crystal & functional & remark & electron barrier height [eV] \\
\hline
ML α-In2Se3 (tetrahedral indium down)/ruthenium(11-20) & ML-r2SCAN+rVV10 with HSE06 band edges & this method failed a lab check & 0.27 \\
monolayer ZrNCl on HfTe2 & ML-r2SCAN+rVV10 with HSE06 band edges & this method failed a lab check & 0.32 \\
monolayer phosphorene on Os(0001) & ML-r2SCAN+rVV10 with HSE06 band edges & this method failed a lab check & 0.45 \\
monolayer HfS2 on NiAl(110) & ML-r2SCAN+rVV10 with HSE06 band edges & this method failed a lab check & 0.31 \\
ML gallium selenide/osmium(10-10) & ML-r2SCAN+rVV10 with HSE06 band edges & this method failed a lab check & 0.99 \\
monolayer SnS2 on Y(0001) & ML-r2SCAN+rVV10 with HSE06 band edges & this method failed a lab check & 0.74 \\
ML zirconium trisulfide/antimony(0001) & ML-r2SCAN+rVV10 with HSE06 band edges & this method failed a lab check & 0.13 \\
ML phosphorene/zirconium silicon sulfide & ML-r2SCAN+rVV10 with HSE06 band edges & this method failed a lab check & 0.85 \\
monolayer BiOI on ZrSiTe & ML-r2SCAN+rVV10 with HSE06 band edges & this method failed a lab check & 0.10 \\
ML palladium disulfide/vanadium ditelluride & ML-r2SCAN+rVV10 with HSE06 band edges & this method failed a lab check & 0.89 \\
ML MoSi2N4/titanium carbide (100) & ML-r2SCAN+rVV10 with HSE06 band edges & this method failed a lab check & 0.77 \\
ML gallium selenide/cadmium(0001) & ML-r2SCAN+rVV10 with HSE06 band edges & this method failed a lab check & 0.51 \\
ML WSi2N4/lead(111) & ML-r2SCAN+rVV10 with HSE06 band edges & this method failed a lab check & 0.64 \\
monolayer WSSe (S side down) on VTe2 & ML-r2SCAN+rVV10 with HSE06 band edges & this method failed a lab check & 0.84 \\
ML α-In2Se3 (tetrahedral indium down)/ruthenium(0001) & ML-r2SCAN+rVV10 with HSE06 band edges & this method failed a lab check & 0.15 \\
monolayer SnO on Co(10-10) & ML-r2SCAN+rVV10 with HSE06 band edges & this method failed a lab check & 1.78 \\
ML molybdenum ditelluride/Ti3C2Cl2 & ML-r2SCAN+rVV10 with HSE06 band edges & this method failed a lab check & 0.88 \\
ML bismuth oxyiodide/osmium(10-10) & ML-r2SCAN+rVV10 with HSE06 band edges & this method failed a lab check & -0.44 \\
ML gallium selenide/iridium oxide (110) & ML-r2SCAN+rVV10 with HSE06 band edges & this method failed a lab check & 2.25 \\
monolayer MoSi2N4 on PtTe & ML-r2SCAN+rVV10 with HSE06 band edges & this method failed a lab check & 1.08 \\
ML molybdenum diselenide/rhodium(100) & ML-r2SCAN+rVV10 with HSE06 band edges & this method failed a lab check & 0.90 \\
ML molybdenum diselenide/zirconium silicon telluride & ML-r2SCAN+rVV10 with HSE06 band edges & this method failed a lab check & 1.16 \\
ML MoSSe (S side down)/Ti2CCl2 & ML-r2SCAN+rVV10 with HSE06 band edges & this method failed a lab check & 0.38 \\
ML molybdenum disulfide/arsenic(01-12) & ML-r2SCAN+rVV10 with HSE06 band edges & this method failed a lab check & 0.40 \\